Surrogate-model predictions for real and hypothetical materials (not calculations):

Task: estimate the ML-r2SCAN meta-GGA result for Co0.41Fe0.35Zr0.16B0.08 metallic glass (remark: a learned potential made the glass).
Answer: formation energy 0.0 eV atom⁻¹

Q: What does ML-r2SCAN+rVV10 give for a-Se0.47Sb0.36Mg0.14Ag0.03 (remark: a learned potential made the glass)?
A: The formation energy is -0.4 eV atom⁻¹.

Task: estimate the ML-r2SCAN+rVV10 result for a-Mg0.34Al0.32Ti0.18Y0.16O1.42 (remark: a learned potential made the glass).
Answer: formation energy -3.3 eV atom⁻¹

Task: estimate the ML-r2SCAN+rVV10 result for a-Sn0.75In0.16Hf0.09O1.92 (remark: a learned potential made the glass).
Answer: formation energy -1.9 eV atom⁻¹